Surrogate-model predictions

At the estimated r²SCAN level, argon hopping between interstitial positions in ZrO$_{2}$ (zirconia) [P4$_{2}$/nmc, tetragonal] (tetragonal, q=0) shows a migration barrier of 1.38 eV.